# Estimates from a network trained on simulations for materials that may not exist

ML-r²SCAN run on Ga8In7Zn8SbO32 (C2), (11-1) surface finished: IP = 5.4 eV
ML-r²SCAN run on InZnGeSe4S (Pbam), (110) surface finished: IP = 5.8 eV
ML-r2SCAN+rVV10 run on I3CdBiO (Cmcm), (130) surface finished: IP = 6.1 eV
ML-r2SCAN+U run on Cs2Li2Gd6TeO14 (Cmcm), (310) surface finished: IP = 4.4 eV
ML-r2SCAN+rVV10 run on ErYSeO6 (P312), (0001) surface (remark: 4f levels left out) finished: IP = 7.2 eV
ML-r²SCAN run on carbon dioxide (Pbcn), (111) surface finished: IP = 9.3 eV
ML-r²SCAN run on Cd2V3Hf2K9O18 (P6_3mc), (10-10) surface finished: IP = 4.1 eV
ML-r2SCAN+rVV10 run on SiTeSe (Fmmm), (001) surface finished: IP = 5.5 eV
ML-r²SCAN run on Si15O8N14 (Cc), (31-2) surface finished: IP = 6.0 eV
ML-r²SCAN run on CaAgPS4 (P-4), (120) surface finished: IP = 5.8 eV
ML-r2SCAN+D4 run on YLi2KP2 (P-3m1), (10-11) surface finished: IP = 3.0 eV
ML-r²SCAN run on In2Ba3O5F2 (I4/mmm), (321) surface finished: IP = 3.7 eV
ML-r²SCAN run on Rb2AsSe2 (C2/m), (110) surface finished: IP = 3.7 eV
ML-r²SCAN run on gallium trifluoride (Cmcm), (110) surface finished: IP = 10.3 eV
ML-r2SCAN+rVV10 run on Al3SbN2 (Cmc2_1), (110) surface finished: IP = 5.3 eV
ML-r²SCAN run on ZrO3 (Fm-3m), (100) surface finished: IP = 6.5 eV
ML-r²SCAN run on SrCdBr4 (Cmcm), (110) surface finished: IP = 7.4 eV
ML-r²SCAN run on CrAlBeO4 (P4_122), (110) surface finished: IP = 5.4 eV
ML-r²SCAN run on InBaAsO (Pmc2_1), (010) surface finished: IP = 3.8 eV
ML-r²SCAN run on La2BeTiN4 (P4/nmm), (001) surface finished: IP = 2.7 eV
ML-r²SCAN run on Cu2InO4 (I41/a), (001) surface finished: IP = 5.9 eV
ML-r²SCAN run on Ta2Hf3Mg2O13 (P1), (110) surface finished: IP = 7.2 eV
ML-r2SCAN+rVV10 run on Cd5Tl2Se8 (I-4m2), (101) surface finished: IP = 5.8 eV
ML-r2SCAN+U+rVV10 run on copper(II) gallate (Imma), (011) surface finished: IP = 6.2 eV